The (100) surface of Mn2FeO5 (C2/c) was studied in ML-r2SCAN, where its ionization potential equals 5.47 eV.

Within ML-PBEsol, a (113)-oriented surface of tetragonal titanium aluminum platinum carbide (TiAlPtC) (P4/nmm, #129) is found to have a work function of 4.32 eV.

Within ML-HSE06, La2CoSn2 (C2/m) is found to have a predicted band gap of 0.00 eV.

Within ML-r2SCAN with HSE06 band edges, the Ge(110)–NbPt$_2$ interface (remark: this method failed a lab check) is found to have an electron barrier of 0.60 eV.

the Ti$_5$P$_2$Te$_4$ bilayer was studied in ML-r2SCAN+rVV10 (remark: this method failed a lab check), where its work of separation equals 0.379 J/m².

the AgAlTe$_2$(101) [I-42d]/Cu$_2$O(110) [Pn-3m] interface was studied in ML-r2SCAN+rVV10 (remark: this method failed a lab check), where its work of separation equals 1.16 J/m².

Within ML-r2SCAN+rVV10, HgBr2 (Ibam) (temperature: 300) is found to have a mean lattice thermal conductivity with one isotope of each element at 300 K by the Boltzmann equation in r2SCAN of 0.38 W/(m K).

Within ML-r2SCAN, amorphous Lu47Ta39Al14 oxide (remark: a learned potential made the glass) is found to have a static dielectric constant of 15.6.

Within ML-r2SCAN+rVV10, hexagonal YAl$_3$Si$_5$Pb$_2$C$_4$ (P6$_3$mc, #186) is found to have a shear modulus of 71 GPa.

Within ML-HSE06, orthorhombic tin tungsten oxide (Sn$_2$WO$_6$) (Cmmm, #65) (remark: without LO-TO splitting) is found to have a top optical phonon of 809 cm⁻¹.

Within ML-r2SCAN, TaBaF₇ (P2₁/c) is found to have a mean electron mass of 28 electron masses.

cubic magnesium nickel oxide (Mg$_6$NiO$_8$) (Fm-3m, #225) was studied in ML-r2SCAN, where its mean linear thermal expansion at 300 K equals 9.3 ppm/K.

a Pt(111)/Li$_2$O(111) (antifluorite structure) stack was studied in ML-r2SCAN+rVV10 with HSE06 band edges, where its electron barrier equals 5.45 eV.

a Rh(001)/Mo$_2$C(110) (ζ-Fe2N structure) stack was studied in ML-r2SCAN+rVV10 (remark: this method failed a lab check), where its work of separation equals 4.96 J/m².

Within ML-HSE06, Na15W4O20 (P-1) is found to have an electronic permittivity of 3.03.

the Co(100) [Fm-3m]/CsAu(100) [Pm-3m] interface, lattice match 2 was studied in ML-r2SCAN+rVV10 (remark: this method failed a lab check), where its work of separation equals 1.52 J/m².

Mg8WO4(SO4)7 (Cm) was studied in ML-r2SCAN, where its mean electron mass equals 15.8 electron masses.

Within ML-r2SCAN+U and PBEsol+U, BaV10O15 (Cmce) is found to have a static permittivity of 22.5.

Within ML-r2SCAN, the Ge–Ru exchange defect in monoclinic yttrium ruthenium germanide (Y$_2$Ru$_3$Ge$_5$) (C2/m, #12) (charge: 0) is found to have an energy to exchange two nearby atoms of 2.16 eV.

C2/m TaTe2(20-1) on I4/mmm Sr4P2O(001) was studied in ML-r2SCAN+rVV10 (remark: this method failed a lab check), where its work of separation equals 0.61 J/m².

trigonal strontium bismuth cadmium oxide (Sr$_3$Bi$_8$CdO$_{24}$) (P-31m, #162) was studied in ML-r2SCAN+rVV10, where its hole mass equals 7.2 m_e.

a-Se$_{0.55}$W$_{0.41}$Sb$_{0.04}$ was studied in ML-r2SCAN+rVV10 (remark: a learned potential made the glass), where its formation energy equals -0.28 eV/atom.

The Ti–Y exchange defect in cubic yttrium titanium fluoride (Y$_3$Ti$_2$F) (P4$_1$32, #213) (charge: 0) was studied in ML-r2SCAN, where its energy to exchange two nearby atoms equals 1.29 eV.

In$_x$Ga$_{1-x}$As (x = 0.3125)/In$_x$Al$_{1-x}$As (x = 0.375), coherently strained to (110)-oriented GaAs was studied in ML-HSE06 with spin–orbit coupling (remark: this method failed a lab check), where its hole barrier from the first layer into the second equals 0.30 eV.

trigonal WNiSiO$_6$ (P312, #149) was studied in ML-r2SCAN+U, with HSE06's ε∞, where its static permittivity equals 19.5.

crystalline IrW on a HfO$_2$ substrate was studied in ML-r2SCAN (remark: a learned potential made the glass; this method failed a lab check), where its effective work function equals 4.45 eV.

orthorhombic La-Mg-In-Os compound La$_3$Mg$_8$InOs (Pbam, #55) was studied in ML-r2SCAN, where its plasma frequency equals 2.38 eV.

Within ML-r2SCAN+rVV10, ML GeS on a HfTe$_2$ electrode is found to have a unrelaxed work of separation of 0.27 J/m².

Fd-3m HfW2(111) on R-3m GaGeTe(0001) was studied in ML-r2SCAN+rVV10 (remark: this method failed a lab check), where its work of separation equals 1.92 J/m².

The neutral silicon vacancy (V$_\text{Si}$) in rhombohedral Ba$_4$Ti$_3$SiB$_8$O$_{24}$ (R-3c, #167) (Si-rich chemical potentials) was studied in ML-r2SCAN, where its defect formation energy equals 13.33 eV.

tetragonal AlCaNa$_2$Ba$_2$Te$_5$ (I4mm, #107) was studied in ML-r2SCAN+rVV10, where its plasma frequency equals 1.67 eV.

A sulfur substitutional on chlorine (S$_\text{Cl}$) in trigonal cesium mercury chloride (CsHgCl$_3$) (P3$_2$, #145) was studied in an ML model of the study of a defect (r2SCAN+rVV10, against HSE06's band edges) (remark: further charges may be stable), where its defect's formation energy in mid-gap, under the growth that favours it equals 1.32 eV.